* tetragonal PtS (No. 84), (2 1 0) face: an ML model of the study of adsorption in HSE06 (starting from r²SCAN's structures) adsorption energy of O by HSE06 1.70 eV
* Ta4NiC4 (I4/m), (001) surface: an ML model of the study of adsorption in HSE06 (starting from r²SCAN's structures) adsorption energy of F by HSE06 -1.08 eV
* tetragonal AgBa$_2$InTe$_4$ (No. 121), (0 0 1) face: ML-RPBE adsorption energy of O by RPBE 1.12 eV
* monoclinic HgLi$_2$O$_2$SnTe$_2$ (No. 5), (1 0 0) face: an ML model of the study of adsorption in HSE06+D4 (starting from r²SCAN+rVV10's structures) adsorption energy of O by HSE06+D4 1.90 eV
* rhombohedral As$_3$CoCu$_2$ (No. 166), (01-15) face: ML-RPBE adsorption energy of S by RPBE -0.25 eV
* hexagonal Bi$_2$Hf$_3$In (No. 194), (11-20) face: an ML model of the study of adsorption in HSE06 (starting from r²SCAN's structures) adsorption energy of H by HSE06 -1.00 eV
* orthorhombic CuLa$_4$Si$_3$ (No. 25), (0 1 0) face: ML-r²SCAN adsorption energy of O by r2SCAN -2.74 eV
* cubic N$_{31}$Zr$_{32}$ (No. 221), (1 0 0) face: an ML model of the study of adsorption in HSE06 (starting from r²SCAN's structures) adsorption energy of CO by HSE06 -1.43 eV
* Zr2(PO4)3 (R-3c), (10-14) surface: ML-RPBE adsorption energy of O by RPBE 2.74 eV
* monoclinic CaFe$_2$O$_4$ (No. 14), (1 0 0) face: an ML model of the study of adsorption in HSE06+D4 (starting from r²SCAN's structures) adsorption energy of H by HSE06+D4 -0.86 eV
* La2RhIn (Cmcm), (130) surface: ML-r²SCAN adsorption energy of CH3 by r2SCAN 0.18 eV
* monoclinic Hf$_3$Mo$_{16}$N$_{16}$W (No. 8), (2 0 -1) face: ML-RPBE adsorption energy of H by RPBE -0.69 eV
* orthorhombic AsGe$_3$V$_{12}$ (No. 47), (1 1 2) face: an ML model of the study of adsorption in HSE06 (starting from r²SCAN's structures) adsorption energy of H by HSE06 -1.25 eV
* monoclinic PaPu$_2$Rb$_2$Se$_6$ (No. 12), (2 0 -1) face: ML-RPBE adsorption energy of H by RPBE 0.29 eV
* orthorhombic Ba$_2$Pt$_5$Sn$_3$ (No. 72), (1 3 0) face: ML-RPBE adsorption energy of OH by RPBE -0.40 eV
* Cu2GeSe3 (Imm2), (001) surface: ML-r²SCAN adsorption energy of CH3 by r2SCAN 1.00 eV
* rhombohedral Ag$_{12}$Ca$_2$Y$_5$ (No. 166), (0001) face: an ML model of the study of adsorption in HSE06 (starting from r²SCAN's structures) adsorption energy of S by HSE06 -2.76 eV
* orthorhombic RuSiZr (No. 62), (1 0 1) face: ML-r²SCAN adsorption energy of O by r2SCAN -2.37 eV
* orthorhombic N$_2$SiSr (No. 64), (0 0 1) face: ML-RPBE adsorption energy of O by RPBE 0.53 eV
* AlCr2 (Fd-3m), (311) surface: ML-RPBE adsorption energy of O by RPBE -2.00 eV
* ZnGa2SnP4 (Pmn21), (110) surface: ML-RPBE adsorption energy of H by RPBE 0.22 eV
* monoclinic Si$_4$Ta$_3$Zr$_2$ (No. 14), (1 0 0) face: ML-RPBE adsorption energy of O by RPBE -1.59 eV
* tetragonal EuGeNi$_2$Si (No. 107), (1 1 0) face: ML-RPBE adsorption energy of C by RPBE 2.63 eV
* hexagonal Ga$_4$Pt$_6$Y (No. 187), (10-12) face: ML-r²SCAN adsorption energy of CO by r2SCAN -1.79 eV